Estimated by a model fitted to DFT

crystal	symmetry	system	theory	result
ZnS	F-43m	migration of interstitial ruthenium, zinc-blende, charge +3	ML-HSE06	migration barrier 1.27 eV
rock-salt TaC	-	Bi(Ta) diffusing via V(Ta)	ML-r2SCAN	migration energy 5.17 eV